Surrogate-model predictions

YOF (space group R-3m), C migration by the interstitial mechanism, rhombohedral, charge 0; ML-predicted DFT (r2SCAN); migration barrier: 1.6 eV
ZnTe, chromium interstitial migration, +1 charge state; estimated hybrid DFT (HSE06); migration barrier: 0.56 eV